# Properties predicted by machine learning for materials that may not exist (not calculations)

Y2MnIn8 (space group P4/mmm) | ML-r2SCAN | elastic stiffness C66: 30.6 GPa
Hf4Nb3Mn (space group P4/mmm) | ML-r2SCAN | elastic stiffness C66: 40.3 GPa
Co3Ni2Ir6 (space group P-1) | ML-r2SCAN | elastic stiffness C66: 156.1 GPa
BaP2Se4 (space group Cc) | ML-r2SCAN+rVV10 | elastic stiffness C66: 9.8 GPa
Rb2PtTe2 (space group Immm) | ML-r2SCAN+rVV10 | elastic stiffness C66: 21.2 GPa
CuSrSi2 (space group P2/m) | ML-r2SCAN | elastic stiffness C66: 51.8 GPa
Ca2RhIr3B4 (space group Cm) | ML-r2SCAN | elastic stiffness C66: 80.2 GPa
Au3PdAs2 (space group Imm2) | ML-r2SCAN | elastic stiffness C66: 12.6 GPa
SrGe(TaO4)2 (space group C2/c) | ML-r2SCAN | elastic stiffness C66: 46.7 GPa
BaRhAl4Ge2 (space group P4/mmm) | ML-r2SCAN | elastic stiffness C66: 51.3 GPa
KZnPO4 (space group Pna21) | ML-r2SCAN | elastic stiffness C66: 21.1 GPa
Na2PtSe2 (space group Cmc21) | ML-r2SCAN | elastic stiffness C66: 19.9 GPa
NbW3 (space group P4/mmm) | ML-r2SCAN | elastic stiffness C66: 116.0 GPa
Sr4Nb2Pd3WAu14 (space group P4mm) | ML-r2SCAN | elastic stiffness C66: 39.5 GPa
Mn4SiO10 (space group P42/mnm) | ML-r2SCAN+U | elastic stiffness C66: 244.7 GPa
AcGaN2 (space group Pmc21) | ML-r2SCAN | elastic stiffness C66: 41.9 GPa